All results below come from a machine-learned surrogate that estimates what the named method would give; none is a calculation or measurement. Some random noise has been added.

For a layer of NiAl(110) on a substrate of N-terminated Ta2N(-12-11) (ε-Fe2N structure) with C at 2.9 atoms per nm² sandwiched between them (remark: this method has passed no lab check, and failed one on pairs that react), the interfacial work of separation at the ML-r2SCAN+rVV10 level of theory is 3.0 J m⁻².
The ML-r2SCAN+rVV10 value of the interfacial work of separation for the interface between Ta(110) and N-terminated Ta2N(-12-11) (ε-Fe2N structure) containing H at 10.8 atoms per nm² (remark: this method has passed no lab check, and failed one on pairs that react) is about 3.2 J m⁻².
Applied to the Re(0001)/AlN(11-20) (wurtzite structure) interface with 0.46 ML of O (remark: not checked against measurements), ML-DFT-r2SCAN gives the relaxed work of adhesion as 1.1 J m⁻².
The ML-DFT-r2SCAN number for the work of separation of a layer of W(110) on a substrate of HfO2(110) (polar orthorhombic hafnia structure) with 7.5 N atoms per square nanometre sandwiched between them (remark: not checked against measurements) is about 1.30 J m⁻².
In the case of a layer of Sn(100) on a substrate of Pd2Si(11-21) (Fe2P structure) with O impurities at 7.5e14 cm⁻² sandwiched between them (remark: not checked against measurements), the interfacial work of separation (both surfaces relaxed, impurity retained by the one that binds it more strongly) from ML-DFT-r2SCAN is 1.26 J m⁻².
For TiN(001) on C-terminated W2C(110) (ζ-Fe2N structure) with N at an areal density of 6.3 nm^-2 trapped beneath the film (remark: this method has passed no lab check, and failed one on pairs that react), ML-r2SCAN+rVV10 gives the relaxed interfacial work of separation as 1.4 J m⁻².
ML-r2SCAN+rVV10 puts the relaxed interfacial work of separation for the Mo(110)/CaO(110) (rock salt structure) interface after the addition of S at 13.9 atoms per nm² (remark: this method failed a lab check: a work of adhesion's change between two substrates) at 1.1 J m⁻².
[ML-DFT-r2SCAN] The impurity-modified work of separation for Co(0001)/HfO2(001) (tetragonal zirconia structure) with an amount of Cl equivalent to 0.17 ML between film and substrate (remark: not checked against measurements) is about 0.0 J m⁻².
For Al3Sc(111)/SiC(11-20) (4H structure) with a sheet density of 6.5e14 Mn atoms per cm² between film and substrate (remark: not checked against measurements), ML-DFT-r2SCAN gives the relaxed film-substrate work of separation as 3.0 J m⁻².
If you need the interfacial work of separation for Au(001)/NaCl(001) (rock salt structure) with a sheet density of 9.0e14 C atoms per cm² between film and substrate (remark: not checked against measurements), ML-DFT-r2SCAN gives 0.1 J m⁻².
Based on ML-DFT-r2SCAN, the relaxed work of separation (cost per unit area of detaching the film, with the impurity on the more favourable face) for the interface between Os(0001) and Ni2Si(210) (Co2Si structure) containing 1.1e15 O atoms per square centimetre (remark: not checked against measurements) is estimated at 1.06 J m⁻².
Evaluating the relaxed separation energy per unit area for the Au(001)/TaB(101) (CrB structure) stack with O at an areal density of 7.6 nm^-2 between the layers (remark: not checked against measurements) with ML-DFT-r2SCAN gives 0.47 J m⁻².
